* P4/nmm SnO(001) on R-3m Ba3V2O8(0001): ML-r2SCAN+rVV10 with HSE06 band edges valence band lineup (film measured from the substrate) 1.30 eV
* ZnF2 (100) (P42/mnm)/SrHfO3 (010) (Pnma) stack: ML-r2SCAN+rVV10 with HSE06 band edges valence band lineup (film measured from the substrate) -1.71 eV
* I41/amd BaCu2O2(001) on P21/c ZrO2(111): ML-r2SCAN+rVV10 with HSE06 band edges valence band lineup (film measured from the substrate) 2.42 eV
* ZnGa2Se4 (001) (I-4)/SnO (001) (P4/nmm) stack: ML-r2SCAN+rVV10 with HSE06 band edges valence band lineup (film measured from the substrate) -0.79 eV
* R-3m GeSb2Te4(0001) on P4mm BaTiO3(210): ML-r2SCAN+rVV10 with HSE06 band edges valence band lineup (film measured from the substrate) 1.88 eV
* OsP2 (101) (Pnnm)/IrP3 (100) (Im-3) stack: ML-r2SCAN+rVV10 with HSE06 band edges valence band lineup (film measured from the substrate) -1.08 eV
* BeSe (110) (F-43m)/Ga2O3 (100) (C2/m) stack: ML-r2SCAN+rVV10 with HSE06 band edges valence band lineup (film measured from the substrate) 2.52 eV
* BaTiO3 (110) (P4mm)/Sb2Se3 (100) (Pnma) stack, fit 2: ML-r2SCAN+rVV10 with HSE06 band edges valence band lineup (film measured from the substrate) -1.65 eV
* Ag2O3 (110) (Fdd2)/Pr2O3 (0001) (P-3m1) stack: ML-r2SCAN+rVV10 with HSE06 band edges (remark: 4f levels left out) valence band lineup (film measured from the substrate) -0.24 eV
* BeS (100) (F-43m)/ZrGeO4 (001) (I41/a) stack: ML-r2SCAN+rVV10 with HSE06 band edges valence band lineup (film measured from the substrate) 3.15 eV
* PbTe (100) (Fm-3m)/GeSb2Te4 (0001) (R-3m) stack: ML-r2SCAN+rVV10 with HSE06 band edges valence band lineup (film measured from the substrate) -0.08 eV
* Tl2PtCl6 (111) (Fm-3m)/Cu2CdGeSe4 (001) (I-42m) stack: ML-r2SCAN+rVV10 with HSE06 band edges valence band lineup (film measured from the substrate) -1.87 eV
* Sc2S3 (001) (Fddd)/ZnSiN2 (010) (Pna21) stack: ML-r2SCAN+rVV10 with HSE06 band edges valence band lineup (film measured from the substrate) 0.71 eV
* As2Se3 (010) (P21/c)/Bi2O2Se (103) (I4/mmm) stack: ML-r2SCAN+rVV10 with HSE06 band edges valence band lineup (film measured from the substrate) -0.12 eV
* I-42d CuGaS2(101) on I-42d CuGaSe2(101): ML-r2SCAN+rVV10 with HSE06 band edges valence band lineup (film measured from the substrate) -0.31 eV
* NdOCl (001) (P4/nmm)/GaSb (110) (F-43m) stack: ML-r2SCAN+rVV10 with HSE06 band edges (remark: 4f levels left out) valence band lineup (film measured from the substrate) -3.35 eV
* KrF2 (112) (I4/mmm)/InTaO4 (11-1) (P2/c) stack: ML-r2SCAN+rVV10 with HSE06 band edges valence band lineup (film measured from the substrate) -0.89 eV
* CdBr2 (0001) (P63mc) [4H polytype]/Bi2S3 (100) (Pnma) stack: ML-r2SCAN+rVV10 with HSE06 band edges valence band lineup (film measured from the substrate) -1.80 eV
* F-43m ErAuSn(110) on R-3m NaYS2(10-14): ML-r2SCAN+rVV10 with HSE06 band edges (remark: 4f levels left out) valence band lineup (film measured from the substrate) 2.61 eV
* NaCl (100) (Fm-3m)/Pb2O3 (100) (P21/c) stack: ML-r2SCAN+rVV10 with HSE06 band edges valence band lineup (film measured from the substrate) -1.33 eV
* Sr4P2O (110) (I4/mmm)/Xe (111) (Fm-3m) stack: ML-r2SCAN+rVV10 with HSE06 band edges valence band lineup (film measured from the substrate) 5.34 eV
* ZnAl2S4 (111) (Fd-3m)/SrS2 (100) (I4/mcm) stack: ML-r2SCAN+rVV10 with HSE06 band edges valence band lineup (film measured from the substrate) -1.57 eV
* YOF (0001) (R-3m)/SnO2 (110) (P42/mnm) stack: ML-r2SCAN+rVV10 with HSE06 band edges valence band lineup (film measured from the substrate) 0.54 eV
* BaSnO3 (100) (Pm-3m)/BN (0001) (P63/mmc) stack: ML-r2SCAN+rVV10 with HSE06 band edges valence band lineup (film measured from the substrate) 0.01 eV
* ScPO4 (100) (I41/amd)/Sb2Te2Se (0001) (R-3m) stack: ML-r2SCAN+rVV10 with HSE06 band edges valence band lineup (film measured from the substrate) -4.25 eV
* SrSb2O6 (10-12) (P-31m)/Te (10-10) (P3121) stack: ML-r2SCAN+rVV10 with HSE06 band edges valence band lineup (film measured from the substrate) -3.50 eV
* GeO2 (100) (P42/mnm)/Bi2MgO6 (110) (P42/mnm) stack: ML-r2SCAN+rVV10 with HSE06 band edges valence band lineup (film measured from the substrate) 0.04 eV
* AlSb (110) (F-43m)/Bi2TeO6 (010) (Cmce) stack: ML-r2SCAN+rVV10 with HSE06 band edges valence band lineup (film measured from the substrate) 2.22 eV
* CsF (110) (Fm-3m)/SrHCl (001) (P4/nmm) stack: ML-r2SCAN+rVV10 with HSE06 band edges valence band lineup (film measured from the substrate) -0.81 eV
* LaInO3 (100) (Pnma)/Ca3WO6 (10-1) (P21/c) stack: ML-r2SCAN+rVV10 with HSE06 band edges valence band lineup (film measured from the substrate) 0.49 eV
* BeS (110) (F-43m)/Bi2O2Se (103) (I4/mmm) stack: ML-r2SCAN+rVV10 with HSE06 band edges valence band lineup (film measured from the substrate) -0.55 eV
* BiFeO3 (11-20) (R3c)/InP (110) (F-43m) stack: ML-r2SCAN+rVV10 with HSE06 band edges valence band lineup (film measured from the substrate) -1.52 eV